Machine-learning estimates (not first-principles results):

We ran ML-HSE06 + SOC on the junction between InP$_{0.9375}$As$_{0.0625}$ and In$_{0.8125}$Ga$_{0.1875}$As$_{0.625}$P$_{0.375}$, strained to InP (001) (remark: this method failed a lab check) and found that its valence band step from In$_{0.8125}$Ga$_{0.1875}$As$_{0.625}$P$_{0.375}$ to InAs$_{0.0625}$P$_{0.9375}$ is -0.29 eV.

We ran ML-HSE06 + SOC on the junction between Mg$_{0.8125}$Cd$_{0.1875}$S and GaP$_{0.125}$As$_{0.875}$, strained to ZnSe (001) (remark: this method failed a lab check) and found that its valence band step from GaAs$_{0.875}$P$_{0.125}$ to Cd$_{0.1875}$Mg$_{0.8125}$S is -2.19 eV.

We ran ML-HSE06 + SOC on the junction between InP and AlSb$_{0.875}$P$_{0.125}$, strained to InAs (001) (remark: this method failed a lab check) and found that its valence band step from AlP$_{0.125}$Sb$_{0.875}$ to InP is -0.41 eV.

We ran ML-HSE06 + SOC on In0.0625Al0.9375Sb/GaSb on InAs0.3125Sb0.6875(001) (remark: this method failed a lab check) and found that its valence band step from GaSb to In$_{0.0625}$Al$_{0.9375}$Sb is -0.48 eV.

We ran ML-HSE06 + SOC on the junction between Ga$_{0.5}$Al$_{0.5}$Sb and CdTe$_{0.3125}$Se$_{0.6875}$, strained to AlSb (110) (remark: this method failed a lab check) and found that its valence band step from CdSe$_{0.6875}$Te$_{0.3125}$ to Al$_{0.5}$Ga$_{0.5}$Sb is 0.93 eV.

When the junction between Al$_{0.875}$In$_{0.125}$N and Ga$_{0.9375}$Al$_{0.0625}$N, strained to AlN (0001) is calculated with ML-HSE06 + SOC (remark: this method failed a lab check), the valence band step from Al$_{0.0625}$Ga$_{0.9375}$N to In$_{0.125}$Al$_{0.875}$N is -0.47 eV.

We ran ML-HSE06 + SOC on In0.3125Ga0.6875As0.4375P0.5625/Al0.875Ga0.125As on GaAs(110) (remark: this method failed a lab check) and found that its valence band step from Al$_{0.875}$Ga$_{0.125}$As to In$_{0.3125}$Ga$_{0.6875}$As$_{0.4375}$P$_{0.5625}$ is 0.29 eV.

When the junction between In$_{0.125}$Ga$_{0.875}$As$_{0.125}$Sb$_{0.875}$ and Al$_{0.625}$Ga$_{0.375}$As$_{0.0625}$Sb$_{0.9375}$, strained to GaSb (001) is calculated with ML-HSE06 + SOC (remark: this method failed a lab check), the valence band step from Al$_{0.625}$Ga$_{0.375}$As$_{0.0625}$Sb$_{0.9375}$ to In$_{0.125}$Ga$_{0.875}$As$_{0.125}$Sb$_{0.875}$ is 0.28 eV.